Throughout this document, values are a machine-learned model's estimates of what the named functional would produce, not calculations or measurements. Some random noise has been added.

We consider an interface between GdSi and Si(110) containing Te at a site normally held by Si (remark: an idealized interface), for which the surrogate r2SCAN meta-GGA interfacial segregation energy (energy at the preferred interface site, taking the semiconductor interior as zero) is -3.6 eV.
Modelling the chromium–nitrogen complex (Cr_i–N_i) in tetragonal SrTiO3 (I4/mcm, #140) with surrogate HSE06 hybrid DFT, one finds that the E_bind (neutral pair from neutral constituents, positive means attraction) is about 4.4 eV.
The surrogate r2SCAN meta-GGA value of the interface segregation energy (lowest-energy interface site minus semiconductor bulk site) for Bi on the Si sublattice at the Si(110) face beneath a layer of IrSn2 (relaxed from COD 9009019) (remark: an idealized interface) is -1.4 eV.
For a pair made of Ge at a substitutional site and Ru at a substitutional site (Ge(Si)–Ru(Si)) in elemental silicon-I, the Eb (isolated defects minus complex) for neutral pair from neutral constituents expected from surrogate HSE06 hybrid DFT is 0.12 eV.
We report the surrogate HSE06 hybrid DFT binding energy (positive if they attract) (between neutral defects) for a complex of a substitutional Be dopant and Zn at an interstitial site in Ge as 1.95 eV.
We report the surrogate r2SCAN meta-GGA bulk-to-interface transfer energy (dopant energy at the best interface site minus that in the semiconductor) for a single N interstitial at the TiSi2/SiGe(110) interface (remark: an idealized interface) as -2.2 eV.
The relaxed interfacial work of separation that surrogate r2SCAN meta-GGA assigns to Sn(100) on Hf-terminated SrHfO3(101) with 3.0 S atoms per square nanometre between them (remark: not checked against measurements) is 0.7 J/m².
Question: For an interstitial Mn atom at the interface between Co and Ge(110) (remark: an idealized interface), what is the segregation energy (dopant energy at the best interface site minus that inside the semiconductor) in surrogate r2SCAN meta-GGA? Answer: -3.15 eV.
Checked the surrogate r²SCAN+rVV10 relaxed separation work for In(101) on Al-terminated Ta2AlC(0001) with Cr at a coverage of 2/3 ML where the two meet (remark: this method has passed no lab check, and failed one on pairs that react) and got 2.69 J/m².
In the surrogate HSE06 hybrid DFT description of the vacancy-dopant cluster Se4V in Ge (germanium) after capturing H at an interstitial site (remark: all defects neutral), the interstitial trapping energy is 0.79 eV.
Surrogate r2SCAN meta-GGA predicts the interfacial dopant segregation energy for the Mn interstitial at the interface between SrSi and Si(110) (remark: an idealized interface) to be -1.5 eV.
At the surrogate HSE06 hybrid DFT level, the Eb (neutral pair from neutral constituents, energy cost of separating the pair) for a Zn–F defect pair (Zn_{i}–F_{i}) in gallium arsenide is 1.3 eV.
